Machine-learning estimates, not calculations

According to ML-predicted r2SCAN, interstitial Pd, q = +1 in zinc-blende InP has a kinetic barrier to long-range diffusion of 0.45 eV. At the ML-HSE06 level, a Ta atom occupying an Al site next to W at an Al site in wurtzite AlN (remark: shallow levels aren't counted) shows a +5/+4 level relative to the VBM of 0.82 eV.